Surrogate-model predictions

* P6/mmm FeSn(10-10) on I41/a SrMoO4(001): surrogate r2SCAN+rVV10 (remark: this method failed a lab check: work of separation) ideal work of separation (W_sep) 0.5 J/m2
* SnNb2O6(100) with a MgTe(10-10) overlayer: surrogate r2SCAN+rVV10 ideal work of separation (W_sep) 0.25 J/m2
* Pm-3m LaPd3(110) on P4/nmm BaHfN2(001): surrogate r2SCAN+rVV10 (remark: this method failed a lab check: work of separation) ideal work of separation (W_sep) 1.64 J/m2
* Ba4As2O(001) with a ZnSiN2(010) overlayer: surrogate r2SCAN+rVV10 ideal work of separation (W_sep) 1.55 J/m2